Estimates from a network trained on simulations for known or invented materials.

Q: What does ML-r2SCAN give for trigonal La7Y5Mg10Ge14Rh14 (P3m1)?
A: The imaginary relative permittivity (2nk) at 633 nm is 16.3.

Task: estimate the ML-r2SCAN result for monoclinic Zr2MgAu6 (C2/m).
Answer: imaginary relative permittivity (2nk) at 633 nm 18.1

Q: What does ML-r2SCAN give for orthorhombic SrMg5Zn2 (Immm)?
A: The imaginary relative permittivity (2nk) at 633 nm is 19.3.

Task: estimate the ML-r2SCAN result for hexagonal ordered Ba0.5Ca0.5Ni2Sn (P-6m2).
Answer: imaginary relative permittivity (2nk) at 633 nm 10.8

Task: estimate the ML-r2SCAN result for Sc2SbZn5 (Cmcm).
Answer: imaginary relative permittivity (2nk) at 633 nm 19.8

Q: What does ML-r2SCAN give for orthorhombic Zr6Ni5 (Immm)?
A: The imaginary relative permittivity (2nk) at 633 nm is 18.4.

Q: What does ML-r2SCAN give for orthorhombic TiNb3V2Mo6 (Immm)?
A: The imaginary relative permittivity (2nk) at 633 nm is 25.7.

Q: What does ML-r2SCAN give for tetragonal Ba4Al (I4/m)?
A: The imaginary relative permittivity (2nk) at 633 nm is 10.8.